Estimated by a model fitted to DFT

ThNi₂(0001)/ZrB₁₂(111) by ML-estimated r2SCAN+rVV10 => work of separation 5.01 J/m²
V₃S(110)/K(110) by ML-estimated r2SCAN+rVV10 => work of separation 0.79 J/m²
K(110) coating on Si-ended RuSi(111) by ML-estimated r2SCAN+rVV10 (remark: this method has passed no lab check, and failed one on pairs that react) => work of separation 1.33 J/m²
Ce(111) coating on TiC(110) by ML-estimated r2SCAN+rVV10 (remark: this method has passed no lab check, and failed one on pairs that react) => work of separation 4.06 J/m²
Fe(100)/Ti₂AlN(0001) by ML-estimated r2SCAN+rVV10 => work of separation 4.62 J/m²
Pm-3n Nb3Ge(100) on I-42d SiO2(110) by ML-estimated r2SCAN+rVV10 (remark: this method failed a lab check: work of separation) => work of separation 3.26 J/m²
Cr₃C₂(001)/ZrMo₂(100) by ML-estimated r2SCAN+rVV10 => work of separation 5.27 J/m²
MgB₂(101̄1)/BaAg₂(112) by ML-estimated r2SCAN+rVV10 => work of separation 1.5 J/m²
P-3m1 PtTe2(0001) on Fm-3m AgBr(110) by ML-estimated r2SCAN+rVV10 (remark: this method failed a lab check: work of separation) => work of separation 0.43 J/m²
Pt(001) coating on Si-ended Mo₅Si₃(110) by ML-estimated r2SCAN+rVV10 (remark: this method has passed no lab check, and failed one on pairs that react) => work of separation 4.42 J/m²
Fe(110)/NiSi(011) by ML-estimated r2SCAN+rVV10 => work of separation 3.76 J/m²
Hf₃Ge(100)/NaLuS₂(101̄4) by ML-estimated r2SCAN+rVV10 (remark: this method failed a lab check: work of separation) => work of separation 1.54 J/m²
PrH₂(111)/Ca(111) by ML-estimated r2SCAN+rVV10 => work of separation 1.24 J/m²
P4/mmm CuAu(110) on P42/mnm IrO2(100) by ML-estimated r2SCAN+rVV10 => work of separation 2.04 J/m²
B₁₃C₂(0001)/LaRu₂(111) by ML-estimated r2SCAN+rVV10 => work of separation 4.82 J/m²
CoPt(001)/LaGaO₃(100) by ML-estimated r2SCAN+rVV10 (remark: this method failed a lab check: work of separation) => work of separation 1.99 J/m²
Zr(0001)/Ta₃B₂(111) by ML-estimated r2SCAN+rVV10 => work of separation 4.53 J/m²
Au(100)/LaZn(100) by ML-estimated r2SCAN+rVV10 => work of separation 3.22 J/m²
Pm-3m ScAl3(100) on R-3c AlF3(10-14) by ML-estimated r2SCAN+rVV10 (remark: this method failed a lab check: work of separation) => work of separation 0.78 J/m²
P-6m2 MoC(10-10) on I-42d CuAlS2(110) by ML-estimated r2SCAN+rVV10 (remark: this method failed a lab check: work of separation) => work of separation 1.44 J/m²
Sm₂O₂Se(011̄1)/KLuS₂(101̄1) by ML-estimated r2SCAN+rVV10 => work of separation 0.58 J/m²
YPt₃(111)/Nb₅Si₃(110) by ML-estimated r2SCAN+rVV10 => work of separation 3.96 J/m²
CoGa(110)/ilmenite-type CaSnO₃(011̄2) by ML-estimated r2SCAN+rVV10 (remark: this method failed a lab check: work of separation) => work of separation 1.1 J/m²
Sr₂Ge(100)/ferroelectric orthorhombic HfO₂(100) by ML-estimated r2SCAN+rVV10 => work of separation 0.9 J/m²